ML-r2SCAN gives tetragonal Ra6ZrTi3N7 (I-42m) a heat of formation of -1.03 eV atom⁻¹.
ML-r2SCAN+rVV10 gives C20H18CdN8O10 (P-1) a heat of formation of -0.30 eV atom⁻¹.
ML-r2SCAN predicts that Ti2NbC2N (Immm) has a heat of formation of -1.22 eV atom⁻¹.
ML-r2SCAN gives tetragonal Ta13Nb2 (P42/mnm) a heat of formation of 0.03 eV atom⁻¹.
ML-r2SCAN gives orthorhombic LaYZn12Au12 (Immm) a heat of formation of -0.39 eV atom⁻¹.
ML-r2SCAN gives rhombohedral Sr2AsBr (R-3m) a heat of formation of -1.84 eV atom⁻¹.
ML-B3LYP gives CrTiMoO6 (P42nm) a heat of formation of -2.56 eV atom⁻¹.
ML-r2SCAN+U gives triclinic Ca4Ni3Ti(Ge2O7)4 (P1) a heat of formation of -2.05 eV atom⁻¹.
ML-r2SCAN+U predicts that monoclinic Ca2TaMoO6 (P21/m) has a heat of formation of -3.05 eV atom⁻¹.
ML-r2SCAN+rVV10 gives Rb2CeTe3 (C2/m) a heat of formation of -1.38 eV atom⁻¹.
ML-r2SCAN gives orthorhombic La5Sc8Ti35N24 (Imma) a heat of formation of -1.40 eV atom⁻¹.
ML-r2SCAN+rVV10 gives C10H10N2O (P41) a heat of formation of -0.08 eV atom⁻¹.
ML-r2SCAN+U predicts that monoclinic ZnCoF5 (P21/c) has a heat of formation of -2.32 eV atom⁻¹.
ML-HSE06 predicts that rhombohedral Sr3MoSO9 (R-3) has a heat of formation of -2.36 eV atom⁻¹.
ML-r2SCAN gives orthorhombic TaReNiB2 (Imm2) a heat of formation of -0.55 eV atom⁻¹.
ML-r2SCAN gives Rh4GaSb (Cmcm) a heat of formation of -0.37 eV atom⁻¹.